Machine-learning estimates for real and hypothetical materials (not first-principles results)

Calculations on amorphous Si-Na-Al-O (cation ratio Si:Na:Al = 71:20:9) with ML-r2SCAN with HSE06's shift (remark: a learned potential made the glass; this method failed a lab check) yield a predicted optical gap E_opt from Tauc extrapolation of 6.59 eV.
With ML-r2SCAN with HSE06's shift, we obtain for amorphous Hf29.6Zn7.4O56.1N6.9 (remark: a learned potential made the glass; this method failed a lab check) a predicted optical gap E_opt from Tauc extrapolation of 4.21 eV.